At the ML-r2SCAN meta-GGA level, non-crystalline Si-Al-Y-O-N (cation ratio Si:Al:Y = 80:15:5, N/(N+O) = 0.24) (remark: a learned potential made the glass) shows an estimated gap with tail states of 3.79 eV. According to ML-r2SCAN+D3, non-crystalline Ga–Si–Te–Se (38 at.% Ga, 19 at.% Si, 29 at.% Te and 14 at.% Se) (remark: a learned potential made the glass) has an estimated E_gap (excl. tail states) of 1.55 eV. According to ML-r2SCAN+D3, non-crystalline Ge–Sb–Te–S (4 at.% Ge, 11 at.% Sb, 79 at.% Te and 6 at.% S) (remark: a learned potential made the glass) has an estimated E_gap (excl. tail states) of 0.89 eV. According to ML-HSE06 hybrid DFT, non-crystalline Si-Al-O-N (cation ratio Si:Al = 80:20, N/(N+O) = 0.37) (remark: a learned potential made the glass) has an estimated gap with tail states of 4.70 eV. At the ML-HSE06 hybrid DFT level, non-crystalline Si–As–Sb–Se (12 at.% Si, 37 at.% As, 5 at.% Sb and 46 at.% Se) (remark: a learned potential made the glass) shows an estimated E_gap (excl. tail states) of 2.19 eV. According to ML-HSE06 hybrid DFT, non-crystalline Si-Al-O-N (cation ratio Si:Al = 50:50, N/(N+O) = 0.07) (remark: a learned potential made the glass) has an estimated gap with tail states of 4.97 eV. At the ML-HSE06 hybrid DFT level, non-crystalline Ge–Si–Se (11 at.% Ge, 14 at.% Si and 75 at.% Se) (remark: a learned potential made the glass) shows an estimated E_gap (excl. tail states) of 2.51 eV. According to ML-HSE06 hybrid DFT, amorphous Ga54Y37Ta9 oxynitride with 32% N (remark: a learned potential made the glass) has an estimated gap with tail states of 3.61 eV. According to ML-HSE06 hybrid DFT, amorphous Ge89Cd11 oxide (remark: a learned potential made the glass) has an estimated gap with tail states of 4.42 eV. At the ML-r2SCAN meta-GGA level, amorphous Al34Ta32Si27La7 oxide (remark: a learned potential made the glass) shows an estimated gap with tail states of 3.85 eV. According to ML-HSE06 hybrid DFT, amorphous Si42Al25Mg20Ti13 oxide (remark: a learned potential made the glass) has an estimated gap with tail states of 4.57 eV. At the ML-r2SCAN+D3 level, amorphous Si20Se55Te25 (remark: a learned potential made the glass) shows an estimated E_gap (excl. tail states) of 1.53 eV.